Estimated by a model fitted to DFT

{"formula": "zinc-blende gallium phosphide", "sg": "F-43m", "case": "pair made of silver incorporated on the gallium sublattice and sulfur incorporated on the phosphorus sublattice (AgGa–SP)", "xc": "ML-HSE", "association energy (Ag_Ga^{1-} + S_P^{1+} -> (Ag_Ga-S_P)^{0}, isolated defects minus complex) [eV]": 0.82}
{"formula": "cubic cadmium telluride", "case": "pair made of tin incorporated on the cadmium sublattice and a carbon interstitial (Sn_Cd–C_i)", "xc": "estimated HSE", "association energy (Sn_Cd^{0} + C_i^{0} -> (Sn_Cd-C_i)^{0}, isolated defects minus complex) [eV]": 0.66}
{"formula": "4H-silicon carbide", "case": "pair made of chlorine incorporated on the silicon sublattice and a vacant carbon site (ClSi–VC)", "xc": "ML-HSE", "remark": "shallow levels aren't counted", "charge-state transition level (0/1−) under the CBM [eV]": 0.68}
{"formula": "boron nitride", "sg": "F-43m", "case": "pair made of titanium incorporated on the boron sublattice and a hydrogen interstitial (Ti_B–H_i)", "xc": "estimated HSE", "remark": "shallow levels aren't counted", "charge-state transition level (1+/0) referenced to the VBM [eV]": 2.74}
{"formula": "corundum alumina", "case": "antimony interstitial migration, singly positive", "xc": "ML-r²SCAN", "migration barrier [eV]": 1.98}
{"formula": "carbon", "sg": "Fd-3m", "case": "pair made of a substitutional platinum atom and a vacancy (PtC–VC)", "xc": "ML-HSE", "association energy (neutral defects, isolated defects minus complex) [eV]": 8.94}
{"formula": "wurtzite gallium nitride", "sg": "P63mc", "case": "pair made of sodium incorporated on the gallium sublattice and tellurium incorporated on the nitrogen sublattice (NaGa–TeN)", "xc": "estimated HSE", "association energy (neutral defects, isolated defects minus complex) [eV]": 4.6}
{"formula": "MgO", "sg": "Fm-3m", "case": "S on O's site next to interstitial H", "xc": "ML-predicted HSE", "association energy (S_O^{0} + H_i^{1-} -> (S_O-H_i)^{1-}, isolated defects minus complex) [eV]": 0.26}
{"formula": "C-type yttrium oxide", "case": "pair made of zinc incorporated on the yttrium sublattice and a vacant oxygen site (ZnY–VO)", "xc": "surrogate HSE", "association energy (Fermi level in the middle of the gap, isolated defects minus complex) [eV]": 1.64}
{"formula": "Si", "sg": "Fd-3m", "case": "Ga migration by the interstitial mechanism, diamond-cubic, charge +3", "xc": "ML-estimated r²SCAN", "migration barrier [eV]": 1}
{"formula": "2H-molybdenum disulfide", "case": "pair made of boron incorporated on the molybdenum sublattice and a vacant sulfur site (BMo–VS)", "xc": "estimated HSE", "remark": "shallow levels aren't counted", "charge-state transition level (0/1−) referenced to the VBM [eV]": 0.6}
{"formula": "monoclinic HfO2", "sg": "P21/c", "case": "vacancy of O next to interstitial Na", "xc": "surrogate HSE", "association energy (Va_O^{2+} + Na_i^{1+} -> (Va_O-Na_i)^{3+}, isolated defects minus complex) [eV]": -0.13}
{"formula": "HZO", "sg": "Pc", "case": "pair made of arsenic incorporated on the hafnium sublattice and a vacant hafnium site (AsHf–VHf), alloy in an ordered configuration", "xc": "ML-estimated HSE", "remark": "shallow levels aren't counted", "charge-state transition level (0/3−) referenced to the VBM [eV]": 1.71}
{"formula": "rhombohedral LaAlO3", "sg": "R-3c", "case": "vacancy of O next to interstitial C", "xc": "ML-predicted HSE", "association energy (Fermi level at the conduction band minimum, isolated defects minus complex) [eV]": -0.2}
{"formula": "fluorite-type calcium fluoride", "case": "hafnium interstitial migration, doubly positive", "xc": "estimated r²SCAN", "migration barrier [eV]": 2.23}
{"formula": "α-quartz silica", "case": "fluorine interstitial migration, singly positive", "xc": "estimated r²SCAN", "migration barrier [eV]": 1.09}